{"formula": "monoclinic Rh2GaBiS6", "sg": "P2_1/m", "xc": "ML-r²SCAN + spin-orbit coupling", "conduction-band spin-splitting coefficient α [eV Å]": 0.000}
{"formula": "HfU5N5", "sg": "C2/m", "xc": "ML-r2SCAN meta-GGA", "interband ε2 at 0.5 eV": 62}
{"formula": "Ra2ZrOF6", "sg": "Cc", "xc": "ML-r2SCAN meta-GGA", "thin-film piezo coefficient e31f (max.) [C/m²]": 0.4}
{"formula": "YBiO3", "sg": "Pnma", "xc": "ML-r2SCAN meta-GGA", "maximum phonon gap [cm^-1]": 20}
{"formula": "SrPb2S3", "sg": "Immm", "xc": "ML-r²SCAN+rVV10", "energy offset of the second conduction band from the first [eV]": 0.4}
{"formula": "triclinic Au2Te4O11", "sg": "P-1", "xc": "ML-r²SCAN, of the electrons alone, at long wavelengths", "RI": 2.3}
{"formula": "tetragonal LaInN2", "sg": "I-42d", "case": "substitutional Pm on the La site (Pm_La)", "xc": "ML-HSE06 hybrid DFT", "remark": "further charges may be stable; 4f levels left out", "E_CBM - E(+1/0) [eV]": 1.9}
{"formula": "tetragonal Be2Sr2Sb2O", "sg": "I4/mmm", "case": "temperature: 300 K", "xc": "ML-r²SCAN+rVV10", "four-phonon percentage of the total scattering rate of heat-carrying phonons": 8}
{"formula": "tetragonal Rh5NiMg2Y3La2", "sg": "P4/mbm", "xc": "ML-r2SCAN meta-GGA", "ρ·λ [×10⁻¹⁶ Ω m²]": 28}
{"formula": "trigonal BiY3S6", "sg": "P3_221", "xc": "ML-r²SCAN+rVV10", "predicted lowest direct bandgap [eV]": 2.3}
{"formula": "tetragonal ScGeF7", "sg": "P4/nmm", "xc": "ML-r²SCAN shifted to the HSE06 gap", "n (E ∥ c, λ = 589 nm)": 1.5}
{"formula": "triclinic C36H30Cl4O2P2Ti", "sg": "P-1", "xc": "ML-r2SCAN meta-GGA", "ΘD from the first moment of the phonon DOS [K]": 2091}
{"formula": "tetragonal FeZn2CuSe4", "sg": "I-42m", "case": "temperature: 300 K", "xc": "ML-r2SCAN meta-GGA", "phonon frequency below which 50% of the heat is carried [cm^-1]": 34}
{"formula": "tetragonal Rh3GaTl8O16", "sg": "I-42m", "xc": "ML-r2SCAN meta-GGA", "bulk modulus under hydrostatic loading [GPa]": 114}
{"formula": "hexagonal GaHf4AsN2", "sg": "P-6m2", "xc": "ML-r2SCAN meta-GGA", "θD [K]": 404}
{"formula": "cubic Al2V3C", "sg": "P4_132", "xc": "ML-r2SCAN meta-GGA", "crystal density [g cm⁻³]": 5.0}